1. FeGeAsO (space group P4/nmm), (201) surface: ML-r2SCAN+rVV10 γ_surf 0.55 J m-2
2. M-O4TaTb, F on the O site, at the chemical potential limit most favorable to the defect: ML-r2SCAN with HSE06 band edges (remark: further charges may be stable) defect formation energy at mid-gap -0.56 eV
3. Er2Au2In (space group P4/mbm): ML-r2SCAN shear modulus of elasticity 36.8 GPa
4. amorphous Sr50La32Mg18 oxide: an ML model of a learned potential ρ 4.68 g/cc